{"compound": "Pt", "system": "dilute limit of Mg doping", "method": "ML-r²SCAN", "solution energy relative to the elemental solute [eV]": -2.61}
{"compound": "amorphous germanium-antimony-tellurium-sulfur (25 at.% Ge, 32 at.% Sb, 27 at.% Te and 16 at.% S)", "method": "ML-r2SCAN+rVV10", "remark": "a learned potential made the glass", "formation energy [eV/atom]": 0.01}